Estimates for ideal, clean interfaces

Formula  Functional  Remark  Work of separation [J/m²]
cubic ZnS(110) on RbBr(100)  surrogate r2SCAN+rVV10  -  0.3
I4/mmm HfH2(112) on Ia-3 AgSbF6(110)  surrogate r2SCAN+rVV10  this method failed a lab check: work of separation  3.5
LiI(110) on Ag₃PO₄(110)  surrogate r2SCAN+rVV10  -  0.7
ZrS₃(001) on YAlO₃(100)  surrogate r2SCAN+rVV10  -  0.5
DyH₂(111) on MnPS₃(001)  surrogate r2SCAN+rVV10  this method failed a lab check: work of separation  1.2
Pt₂Si(112) on LiCl(100)  surrogate r2SCAN+rVV10  this method failed a lab check: work of separation  0.3
HoRh(110) on LiH(100)  surrogate r2SCAN+rVV10  this method failed a lab check: work of separation  1.1
Si₂N₂O(010) (sinoite type) covered by Ta(110)  surrogate r2SCAN+rVV10  this method failed its lab check  2.9
V₃Ge(100) on LaTe(100)  surrogate r2SCAN+rVV10  -  2.3
ZrRh₃(100) on Ba₃In₂O₆(001)  surrogate r2SCAN+rVV10  this method failed a lab check: work of separation  1.7
HfB₂(0001) on KrF₂(112)  surrogate r2SCAN+rVV10  this method failed a lab check: work of separation  8
LaMg(111) on YZn(111)  surrogate r2SCAN+rVV10  -  2.2
VNi₃(001) on Nb₃B₂(111)  surrogate r2SCAN+rVV10  -  5.2
NbB(001) on LaSn₃(111)  surrogate r2SCAN+rVV10  -  2.6
TiSi₂(010) [Cmcm] on PdCu₃(100)  surrogate r2SCAN+rVV10  -  4.3
YAg(111) on Ag₂SO₄(001)  surrogate r2SCAN+rVV10  this method failed a lab check: work of separation  2.6
CoSi(100) on Er(0001)  surrogate r2SCAN+rVV10  -  3.8
TaIr₃(111) on NbIr₃(110)  surrogate r2SCAN+rVV10  -  5.2
CdZnTe₂(100) [zincblende (110)] on InNbO₄(110)  surrogate r2SCAN+rVV10  -  0.6
PrBr₃(101̄0) on Pr₂O₂Te(103)  surrogate r2SCAN+rVV10  -  0.4
CuAl₂(101) on ZnSb(001)  surrogate r2SCAN+rVV10  this method failed a lab check: work of separation  1.3
CoGa₃(001) on CuInTe₂(001)  surrogate r2SCAN+rVV10  this method failed a lab check: work of separation  2
NiB(010) on MgRh₂O₄(100)  surrogate r2SCAN+rVV10  this method failed a lab check: work of separation  2.6
Fm-3m Ag(111) on Fddd InOF(100)  surrogate r2SCAN+rVV10  this method failed a lab check: work of separation  1.1